Estimates for ideal, clean interfaces

surrogate r²SCAN+rVV10 gives R3̄m KPrO₂(101̄4) covered by Cmcm Gd₃NbO₇(010) a work of separation of 1 J m⁻². surrogate r²SCAN+rVV10 predicts that P6₃/mmc K₃As(0001) covered by Pnna BiTaO₄(010) has a work of separation of 1.42 J m⁻². surrogate r²SCAN+rVV10 gives P3̄m1 CaZn₂As₂(0001) covered by Pnma PdSi(011) (remark: this method failed a lab check: work of separation) a work of separation of 1.26 J m⁻². surrogate r²SCAN+rVV10 gives the Hf(0001)/rock salt-structured NbC(001) interface (remark: this method has passed no lab check, and failed one on pairs that react) a work of separation of 3.61 J m⁻².